The numbers that follow are not calculations or measurements: all are machine-learned estimates of what the specified method would give. Some random noise has been added.

The ML-estimated r²SCAN number for the work of adhesion (energy per area to part the interface into relaxed surfaces, leaving the impurity where the energy is lower) of Ag(111)/B-ended TiB2(0001) with titanium at 0.86 monolayer coverage between film and substrate (remark: not checked against measurements) is 2.80 J/m^2.
For the Al3Sc(111)/HfC(001) boundary decorated with 2/3 ML of boron (remark: not checked against measurements), the relaxed separation work (lower of the values for leaving the impurity on the film or on the substrate) expected from ML-estimated r²SCAN is 2.76 J/m^2.
Evaluating the best-site segregation energy for an interface between HfRu and Si(001) containing tellurium on a host lattice site (remark: an idealized interface) with ML-estimated r²SCAN gives -1.2 eV.
According to ML-estimated HSE, the total association energy (energy released when the vacancy and all dopants come together, all species neutral) for a vacant site bordered by two Bi and one S in substitutional positions in silicon (Si) equals about 6.7 eV.
With the ML-estimated HSE functional, the total vacancy-dopant binding energy for a vacancy whose nearest neighbours include one Sb and three B in Si-I (remark: all defects neutral) works out to 3.9 eV.
Applied to S on F's site next to interstitial vanadium in CaF2 (Fm-3m), ML-estimated HSE gives the binding energy of the complex (neutral defects, positive = bound) as 6.2 eV.
Note on RuAl(110) on VC(001) with 0.83 ML of magnesium between them (remark: not checked against measurements): relaxed separation work (lower of the values for leaving the impurity on the film or on the substrate) with ML-estimated r²SCAN is about 2.2 J/m^2.
ML-estimated r²SCAN+rVV10 relaxed film-substrate work of separation for Ni(111) on rock salt-type TaN(001) with 4.2 atoms of nitrogen per square nanometre between them (remark: this method has passed no lab check, and failed one on pairs that react): 3.6 J/m^2.
Density functional theory with ML-estimated r²SCAN+rVV10 puts the relaxed work of separation (impurity left on the energetically preferred surface) for TiN(001) bonded to Al-ended Ti2AlC(0001) with 12.4 oxygen atoms per square nanometre in between (remark: this method has passed no lab check, and failed one on pairs that react) at about 0.9 J/m^2.
With ML-estimated HSE, the cluster binding energy (isolated neutral vacancy and dopants minus the neutral cluster) for the NAsV cluster in Si is 4.24 eV.
Method: ML-estimated HSE; property: association energy (positive = bound) for neutral pair from neutral constituents; structure: Al on Ge's site next to interstitial Cl in diamond-cubic Ge (Fd-3m); value: 0.9 eV.
We consider a defect pair of O-site C and an interstitial Al atom in bixbyite In₂O₃, for which the ML-estimated HSE binding energy (positive if they attract) (between neutral defects) is 2.8 eV.
